Surrogate-model predictions (not calculations)

Crystal; Space group; Theory; Mean longitudinal optical phonon energy [meV]
Cu2CdGeTe2S2; C2; ML-r2SCAN; 25
ordered Sc0.5In0.2Ga0.3N; Pmc21; ML-r2SCAN; 75
ordered Cd0.75Zn0.25Te; P-43m; ML-r²SCAN+rVV10 and r²SCAN; 21
SrHgS2; P-4m2; ML-r2SCAN; 24
Ba6SeS5; C2/m; ML-r²SCAN+rVV10 and r²SCAN; 30
Na4RuH6; R-3c; ML-r2SCAN; 45
ordered Mg0.125Cd0.375Hg0.5S; P-1; ML-r2SCAN; 24
SrCa2O3; Immm; ML-r2SCAN; 64
K2MgF4; I4/mmm; ML-r2SCAN; 44
AgCd2AlS4; I-42m; ML-r2SCAN; 36
MnZnAg2S2O12; P3m1; ML-r2SCAN; 50
CaZnS2; Pnma; ML-r2SCAN; 34